Estimates, from a fitted model

Columns: ML-estimated formation enthalpy per atom [eV/atom]; ML-estimated melting point [kelvins]; ML-estimated shear modulus G [gigapascals]; ML-estimated thermal conductivity [W m⁻¹ K⁻¹]; ML-estimated bulk modulus [GPa]
GeCr2S4 -0.72 1280 42.5 1.6 65
F4Se -1.7 250 7.0 1.3 10.8
Cr3PrCs3Br6Cl9 -1.8 786 7.7 0.53 14.0
cesium gold chloride CsAuCl4 -1.1 558 4.86 0.69 12.1
GeTe0.96S0.04 -0.22 864 20.3 1.5 36.2
magnesium nitride Mg5N4 -0.8 1803 80 10 119
Ti4Ba9S3O26 -3.0 1697 40.0 1.7 72
NbIn2SbO7 -2.1 1541 55 1.6 127
NiIr 0.02 1958 131 79 275
Li2Sb5 -0.26 707 16.1 12 33.6
NiSiF6 -3.0 992 43.3 4.7 39.9
As3F5O2 -1.9 382 8.0 1.4 12.4
silver neodymium fluoride AgNdF4 -3.2 1147 27.1 1.3 81
Mg2BO4H -2.7 1459 56 7.1 88
lithium lead fluoride Li2PbF4 -2.8 876 22.6 1.3 43.3
As0.39P0.61 -0.04 926 23.4 13 29.9
dysprosium arsenide DyAs5 -0.54 1159 34.4 2.1 61
Br3GeK3O12Sr -1.1 849 16.8 0.9 31.1
K4Sn3Cl10 -1.6 552 8.2 0.58 16.8
Gd2Cl4O -3.0 1183 22.4 1.1 51
PtC 0.29 1492 85 25 234
VSn3 intermetallic -0.07 1009 42.4 4.5 73
NbSi5 -0.29 1658 120 28 149
cesium lanthanum selenide CsLaSe2 -2.0 1608 18.6 1.5 33.6